Machine-learning estimates, not calculations

{"compound": "garnet Y3Al5O12", "system": "diffusion of interstitial Zr, charge state +2", "method": "ML-DFT-HSE06", "migration barrier [eV]": 1.34}
{"compound": "ZnSe", "space_group": "F-43m", "system": "I migration by the vacancy mechanism, zinc-blende, on Se's site, paired with a vacancy of Se, charge +2", "method": "ML-estimated DFT-HSE06", "migration barrier [eV]": 2.05}